To the reader: each result here is what a machine-learned model estimates the named functional would give, not a calculation or measurement. Some random noise has been added.

The entry for the bismuth-gold pair (Bi_Si–Au_Si) in diamond cubic Si records the surrogate HSE06 pairing energy (positive = bound) for neutral defects as 1.4 eV.
Surrogate HSE06 predicts the pair binding energy for the nearest-neighbour pair of As substituting for Mo and the In-on-Te substitution in ML MoTe2 (remark: all defects neutral) to be 1.8 eV.
For the relaxed film-substrate work of separation for Ag(001) on V-terminated SrVO3(001) (cubic perovskite structure) with 12.3 B atoms per square nanometre where the two meet (remark: not checked against measurements), the surrogate r²SCAN value is about 1.66 J/m2.
The work of adhesion (energy per area to part the interface into relaxed surfaces, leaving the impurity where the energy is lower) obtained with surrogate r2SCAN+rVV10 for Cd(0001) on Al-terminated AlB2(0001) (aluminium diboride structure) with 3.7 H atoms per square nanometre trapped beneath the film (remark: this method has passed no lab check, and failed one on pairs that react) is about 0.8 J/m2.
Surrogate r2SCAN+rVV10 puts the relaxed separation work (lower of the values for leaving the impurity on the film or on the substrate) for CuPd(110) in contact with In2O3(110) (bixbyite structure) across an interface containing 8.3e14 Al atoms per square centimetre (remark: this method failed a lab check: a work of adhesion's change between two substrates) at 3.3 J/m2.
The short answer is that the surrogate HSE06 E_bind (positive if bound) for neutral pair from neutral constituents for the Na-Sn pair (Na_Ge–Sn_Ge) in zinc-blende Si0.5Ge0.5 (an ordered alloy) is 0.4 eV.
We consider a defect pair of substitutional phosphorus and an interstitial hafnium atom (P(Si)–Hf(i)) in elemental silicon, for which the surrogate HSE06 binding energy (positive = bound) for neutral defects is 0.8 eV.
Surrogate r²SCAN predicts the relaxed work of separation for an interface holding F at a coverage of 0.36 ML between Cu(111) and Ni2Si(210) (Co2Si structure) (remark: not checked against measurements) to be 0.7 J/m2.
This section concerns the Mo interstitial in the interfacial region of Rh/Ge(110) (remark: an idealized interface), whose interface segregation energy (lowest-energy interface site minus semiconductor bulk site) in surrogate r²SCAN is -1.7 eV.
Our surrogate r²SCAN estimate of the impurity-modified work of separation for the Re(0001)/HfO2(101) (tetragonal zirconia structure) interface after the addition of a sheet density of 1.1e15 O atoms per cm² (remark: not checked against measurements) is 0.6 J/m2.
Evaluating the solute segregation energy (energy with the dopant at its preferred interface site less that with it in the semiconductor) for substitutional P on the Ge site sitting between the a-Ga2O3 film and the Ge(100) surface (remark: an idealized interface; a learned potential made the glass) with surrogate r²SCAN gives -1.0 eV.
The impurity-modified work of separation that surrogate r2SCAN+rVV10 assigns to the Pt(001)/SiO2(111) (α-cristobalite structure) interface after the addition of 6.7 atoms of Al per square nanometre (remark: this method failed a lab check: a work of adhesion's change between two substrates) is 1.5 J/m2.
